Properties predicted by machine learning for real and hypothetical materials

ML-GGA-PBEsol run on CeRh6Ge4 (P-6m2), (11-22) surface finished: work function = 4.29 eV
ML-r²SCAN run on amorphous 81Al2O3-14B2O3-5Y2O3 (mol%) (remark: a learned potential made the glass) finished: static dielectric constant = 8.3
ML-r²SCAN run on SiTe2O8 (P-1), (1 1 -4) facet finished: surface energy = 1.15 J/m2
ML-r2SCAN+rVV10 run on ruthenium (10-10)/titanium aluminide (101) (remark: this method failed a lab check) finished: work of separation = 5.36 J/m²
ML-r2SCAN+rVV10 run on silicon diselenide (010)/titanium disilicide (111) (Fddd) (remark: this method failed a lab check) finished: work of separation = 0.27 J/m²
an ML model of a dielectric-dependent hybrid with spin–orbit coupling run on interface of barium stannate with KTaxNb1−xO3 (x = 0.5), coherently strained to (001)-oriented Ba0.5Pb0.5Hf0.75Sn0.25O3 (remark: this method failed a lab check) finished: hole barrier from the first layer into the second = -0.55 eV
ML-r²SCAN run on Mg2Co2Si3O10 (Fddd) finished: energy of formation = -2.58 eV/atom
ML-r²SCAN run on La4Co9Ni3 (P-4m2) finished: estimated band gap = 0.00 eV
an ML model of the study of a defect (r2SCAN+rVV10, against HSE06's band edges) run on zinc-blende ScP, cobalt at the scandium position (remark: further charges may be stable) finished: defect's formation energy in mid-gap, under the growth that favours it = 2.18 eV
ML-r2SCAN+rVV10 with HSE06 band edges run on purple plague (111)–1L gallium selenide interface (remark: this method failed a lab check) finished: electron barrier = 0.74 eV
ML-r²SCAN run on CsRbTiO3 (C2/m), (0 0 1) facet finished: surface energy = 0.24 J/m2
ML-r2SCAN+rVV10 run on LaAl3C3 (P6_3/mmc) finished: shear modulus = 122 GPa